These calculated values have been blurred a little, so none is exact

| Compound | Symmetry | Case | Functional | Result |
|---|---|---|---|---|
| garnet Y3Al5O12 | - | Ga hopping between interstitial positions, 3+ charge state | approximate DFT (r2SCAN) | migration energy (E_m) for three-dimensional transport 0.59 eV |
| wurtzite AlN | P63mc | Be on Al's site next to Sc on Al's site | approximate hybrid DFT (HSE06) | association energy (positive = bound) for (Be_Al-Sc_Al)⁰ from Be_Al⁰ + Sc_Al⁰ 0.02 eV |